Machine-learning estimates, not calculations

SrCO3(101) (Pnma)/Sr2GeSe4(100) (Ama2) interface by estimated r²SCAN+rVV10 -> interfacial work of separation 0.53 J/m^2
P63mc MoN(10-11) on R-3m CuInO2(11-20) by estimated r²SCAN+rVV10 (remark: this method failed a lab check: work of separation) -> interfacial work of separation 1.87 J/m^2
BaZrN2(001) (P4/nmm)/BaTiO3(100) (P4mm) interface by estimated r²SCAN+rVV10 -> interfacial work of separation 2.94 J/m^2
SiTe2(01-11) (P-3m1)/V(111) (Im-3m) interface by estimated r²SCAN+rVV10 -> interfacial work of separation 3.56 J/m^2
Fd-3m La2Zr2O7(110) on P-43m Cu3TaS4(110) by estimated r²SCAN+rVV10 -> interfacial work of separation 0.75 J/m^2
TiO(20-1) (C2/m)/Co(100) (Fm-3m) interface by estimated r²SCAN+rVV10 -> interfacial work of separation 3.45 J/m^2
NbTe2(10-1) (C2/m)/HoRh(110) (Pm-3m) interface by estimated r²SCAN+rVV10 -> interfacial work of separation 1.5 J/m^2
Pm-3m ThRh3(100) on I-42d CdGeAs2(100) by estimated r²SCAN+rVV10 (remark: this method failed a lab check: work of separation) -> interfacial work of separation 3.39 J/m^2
Hf5Ge3(10-10) (P6_3/mcm)/SrTe(100) (Fm-3m) interface by estimated r²SCAN+rVV10 (remark: this method failed a lab check: work of separation) -> interfacial work of separation 1.31 J/m^2
ErAs(100) (Fm-3m)/RuAs2(010) (Pnnm) interface by estimated r²SCAN+rVV10 (remark: this method failed a lab check: work of separation) -> interfacial work of separation 1.11 J/m^2
Ru2Si(010) (Pnma)/Si2N2O(100) (Cmc2_1) interface by estimated r²SCAN+rVV10 (remark: this method failed a lab check: work of separation) -> interfacial work of separation 2.52 J/m^2
CoSn(10-10) (P6/mmm)/MnPd(001) (P4/mmm) interface by estimated r²SCAN+rVV10 -> interfacial work of separation 3.55 J/m^2
R3c BiFeO3(11-20) on Pnnm RuSb2(110) by estimated r²SCAN+rVV10 -> interfacial work of separation 0.92 J/m^2
Si2N2O(110) (Cmc2_1)/GaF3(01-12) (R-3c) interface by estimated r²SCAN+rVV10 -> interfacial work of separation 1.73 J/m^2
Cu(100) (Fm-3m)/CaMg2As2(10-11) (P-3m1) interface by estimated r²SCAN+rVV10 (remark: this method failed a lab check: work of separation) -> interfacial work of separation 1.34 J/m^2
CoF2(110) (P4_2/mnm)/TlBr(110) (Pm-3m) interface by estimated r²SCAN+rVV10 -> interfacial work of separation 0.42 J/m^2
Pm-3m NdZn(100) on I4/mmm TiAl3(112) by estimated r²SCAN+rVV10 -> interfacial work of separation 2.57 J/m^2
Fm-3m MnS(100) on R-3m Sb2Te2Se(0001) by estimated r²SCAN+rVV10 -> interfacial work of separation 0.39 J/m^2
ThGe(100) (Fm-3m)/BaZrN2(001) (P4/nmm) interface by estimated r²SCAN+rVV10 (remark: this method failed a lab check: work of separation) -> interfacial work of separation 1.52 J/m^2
TiAl3(112) (I4/mmm)/Sr3P2O8(01-12) (R-3m) interface by estimated r²SCAN+rVV10 (remark: this method failed a lab check: work of separation) -> interfacial work of separation 0.82 J/m^2
Co(0001) (P6_3/mmc)/Ca2Sn(100) (Pnma) interface by estimated r²SCAN+rVV10 (remark: this method failed a lab check: work of separation) -> interfacial work of separation 1.57 J/m^2
Ni3P(100) (I-4)/Tm(0001) (P6_3/mmc) interface by estimated r²SCAN+rVV10 -> interfacial work of separation 4.03 J/m^2
Ge2Sb2Te5(0001) (P-3m1)/MoTe2(0001) (P6_3/mmc) interface by estimated r²SCAN+rVV10 -> interfacial work of separation 0.26 J/m^2
P2O5(100) (Pnma)/BaTiO3(11-20) (R3m) interface by estimated r²SCAN+rVV10 -> interfacial work of separation 0.8 J/m^2